Predictions of a model fitted to DFT for real and hypothetical materials.

Q: What does ML-r²SCAN+SOC give for ZnHo$_{2}$Te$_{4}$ (space group I$\bar{4}$2m)?
A: The spin splitting Δ$_{CB}$ is 0.1 meV.

Q: What does ML-DFT-r2SCAN give for ScY2Cu2Ga2 (space group R-3m)?
A: The reflectivity for light of wavelength 650 nm is 55.9 %.

Task: estimate the ML-r²SCAN+rVV10 result for CuSe$_{2}$(101) on monoclinic Al$_{2}$O$_{3}$(100).
Answer: shortest interatomic distance across the interface 3.02 angstrom

Task: estimate the ML-DFT-r2SCAN result for Mg$_{2}$Au$_{3}$Ga (space group Cmmm).
Answer: r.m.s. Fermi speed 11.9 ×10⁵ m/s

Task: estimate the ML-DFT-r2SCAN result for YMg$_{2}$ (space group Pnma).
Answer: F$_{vib}$ including zero-point energy at 600 K -160 meV atom⁻¹

Q: What does ML-DD-r²SCANH with spin-orbit coupling give for K2Cd2TeO6 (space group C2/m)?
A: The excess of the smallest direct bandgap over the fundamental bandgap at the DD-r2SCANH level is 0.182 eV.

Q: What does ML-DFT-r2SCAN give for Ti$_{3}$GaFe$_{2}$Co$_{3}$Bi$_{3}$ (space group Cmmm)?
A: The hyperbolic bandwidth is 0.000 eV.

Q: What does ML-DFT-r2SCAN give for Y$_{6}$Sc$_{3}$Sn$_{13}$Ir$_{4}$ (space group Cmcm)?
A: The N(E$_{F}$) is 0.421 per eV per atom.

Task: estimate the ML-r²SCAN with HSE06 band edges result for the Si$_{\mathrm{Al}}$ defect in ordered Ga$_{0.5}$Al$_{0.5}$P (space group R3m) (in the growth that favours it most) (remark: further charges may be stable).
Answer: defect formation energy of the -1 charge state for E$_{F}$ at the valence band edge 3.81 eV

Q: What does ML-DFT-r2SCAN give for AgCdBr$_{3}$ (space group P2$_{1}$)?
A: The atomic volume is 31.1 Å³/atom.

Q: What does ML-DFT-r2SCAN give for CaGa$_{2}$Bi (space group P4/mmm)?
A: The transverse wave speed c$_{T}$ is 1.61 km/s.

Task: estimate the ML-DFT-r2SCAN result for TaRh$_{6}$Sb (space group Pmma).
Answer: absorption cross section per unit volume of a small sphere in water from 400 to 700 nm 8.75 μm²/μm³

Q: What does ML-DFT-r2SCAN give for ordered Hf$_{0.5}$Zr$_{0.5}$TaGe (space group P2)?
A: The Debye temperature from the mean phonon frequency is 313 K.

Q: What does ML-DFT-HSE06 give for a Se antisite on the Tc site in trigonal Tc2Se3S (space group P3m1) (remark: further charges may be stable)?
A: The (-/0) charge transition level below the CBM is 0.41 eV.

Task: estimate the ML-r²SCAN+rVV10 shifted to the HSE06 gap result for C$_{3}$H$_{6}$KO$_{7}$P (space group P2$_{1}$2$_{1}$2$_{1}$).
Answer: Abbe's number 67

Q: What does ML-r²SCAN+U give for Ca$_{6}$V$_{2}$Fe$_{3}$Sn$_{2}$O$_{22}$ (space group P4$_{2}$/mnm)?
A: The interband contribution to ε$_{2}$ at 1.25 eV is 4.40.

Q: What does ML-DFT-r2SCAN give for Sc2ZnNiPPt (space group P-3m1)?
A: The reflectivity for light of wavelength 633 nm is 48.9 %.

Q: What does ML-DFT-r2SCAN give for HfCu$_{2}$Se (space group P4/mmm)?
A: The cohesive energy E$_{c}$ including the spin-orbit interaction is 4.45 eV atom⁻¹.

Task: estimate the ML-DFT-r2SCAN result for Cs2UF8 (space group Imm2) (at 300 K).
Answer: v$_{median}$ of heat-carrying phonons 1.36 km/s

Q: What does ML-r²SCAN and r²SCAN+rVV10 give for Sr$_{5}$SeO$_{4}$ (space group C2/m)?
A: The below-gap reflectance is 0.108.

Q: What does ML-DFT-HSE06 give for MgAl$_{2}$GeO$_{6}$(11$\bar{2}$0) surface (space group R$\bar{3}$) (from the bulk band edges)?
A: The conduction band minimum below the vacuum level is 2.38 eV.

Task: estimate the ML-r²SCAN shifted to the HSE06 gap result for FrSrZn$_{3}$PbF$_{12}$ (space group P$\bar{1}$).
Answer: real part of the complex refractive index at 589 nm 1.62

Q: What does ML-r²SCAN+rVV10 give for NbSn$_{2}$Bi (space group Pbcm)?
A: The reflectivity for light of wavelength 550 nm is 56.5 %.

Task: estimate the ML-DFT-r2SCAN result for ordered La$_{2}$Fe$_{3}$CoSi$_{0.5}$Sn$_{1.5}$P$_{2}$ (space group I4mm).
Answer: bare conduction-electron plasma energy E$_{p}$ 1.98 eV

Task: estimate the ML-DFT-r2SCAN result for Zn6Ga8PAu7 (space group Pm).
Answer: Θ$_{D}$ 192 K

Task: estimate the ML-DFT-r2SCAN result for Sc$_{3}$PtZn$_{3}$Ga$_{2}$ (space group P$\bar{6}$2m).
Answer: wavelength of the reflectance dip 455 nm

Q: What does ML-r²SCAN+rVV10 give for Mn$_{2}$HfS$_{4}$ (space group Pbam)?
A: The estimated minimum vertical gap between the valence and conduction bands is 0.78 eV.

Task: estimate the ML-DFT-r2SCAN result for LaMgTa3 (space group P2/m).
Answer: smallest principal plasma frequency 2.46 eV

Task: estimate the ML-r²SCAN+rVV10 result for ordered NaIn$_{0.5}$Al$_{0.5}$Te$_{2}$ (space group I$\bar{4}$).
Answer: frequency of the uppermost LO branch as q → 0 320 cm^-1

Q: What does ML-DFT-r2SCAN give for LaGaZnFe (space group Pmmm)?
A: The Θ$_{D}$ is 279 K.

Task: estimate the ML-DFT-r2SCAN result for NiSb$_{2}$O$_{6}$ (space group P$\bar{3}$1m).
Answer: net magnetization 0.000 T

Q: What does ML-DFT-r2SCAN give for MnCo$_{3}$Al$_{2}$ (space group P$\bar{3}$1m)?
A: The energy of the lowest-lying plasmon is 18.9 eV.